Surrogate-model predictions

Ta2B(101) (I4/mcm)/Ti6Ge5(011) (Ibam) interface / surrogate r2SCAN+rVV10 / separation work 4.34 J m-2